Machine-learning estimates for materials that may not exist (not simulated directly):

| Formula | Space group | Method | Remark | Estimated band gap [eV] |
|---|---|---|---|---|
| wurtz-kesterite Cu2S4SnZn | - | ML-HSE06 | - | 1.37 |
| orthorhombic Au5Ba13O6Pu2 | Amm2 | ML-HSE06 | - | 0.00 |
| TiAlAg2Se4S | Cmmm | ML-HSE06 | - | 0.00 |
| PbUTe2O8 | P21/c | ML-HSE06 | - | 3.58 |
| monoclinic GaLa2O6Sc | P21/c | ML-HSE06 | - | 6.19 |
| Al7O2F17 | C2/c | ML-GW (G0W0@r²SCAN) | - | 10.45 |
| tetragonal AlCeGe | I-42d | ML-HSE06 | - | 0.00 |
| monoclinic Lu7O32ScY8 | Cm | ML-HSE06 | - | 5.68 |
| orthorhombic NaNdO6Th2 | Pmn21 | ML-HSE06+D3 | 4f levels left out | 5.48 |
| Cs4AsCl3 | P21 | ML-HSE06 | - | 1.45 |
| orthorhombic AsCl2MoSe2Te3 | P212121 | ML-HSE06 | - | 1.68 |
| monoclinic Li2O3Pb | C2/c | ML-G0W0 with spin-orbit coupling | - | 2.78 |